Surrogate-model predictions

Calculations on interstitial Cl next to interstitial Ga in wurtzite GaN in P63mc with estimated HSE06 yield an Eb (isolated defects minus complex) for (Cl_i-Ga_i)[1+] formed from Cl_i[0] + Ga_i[1+] of 1.22 eV.